Estimates, from a fitted model

For each compound: ML-estimated Debye temperature Θ_D [K]; ML-estimated formation enthalpy [eV per atom]
IrPt₃ is 271 0.06
NaClO₇H₆ [P6₃mc] is 351 -0.85
Cs₆V₂Cr₅O₂₃ is 213 -2.09
Ba₁₀Al₆Sn₃ [P4₂/mnm] is 181 -0.46
Ni₂Ge₃ is 354 -0.25
Al₁₆Co₇Nd₆ [Fm3̄m] is 366 -0.53
Ru0.85Ni1.15As is 331 -0.31
NaIn15Pd9Pb6 is 201 -0.39
TaBS is 358 -0.99
Au5GeSi is 143 -0.01
Ag₀.₉₅Cu₀.₀₅Cl is 155 -0.66
Te2Pt0.372Au0.558 is 185 -0.15
Rh₂Pd is 419 0.02
V₀.₉Fe₀.₁ is 431 -0.07
PrCo₄P₁₂ is 600 -0.59
HfIrSi₀.₅B₀.₅ is 329 -1.02
Be12Pt is 801 -0.19
Ti₆Co₂F is 439 -0.76
GdNi₂Ga₂ is 253 -0.59
LuAgPd₂ is 268 -0.72
Zr₄.₂Ge₃Ru₀.₈ is 378 -0.93
Ca₀.₆₉Sr₀.₃₁Co₁.₉₁As₂ is 271 -0.63
Eu0.99Lu0.01Pd2Ga is 204 -0.80
KH4CN3 is 364 -0.26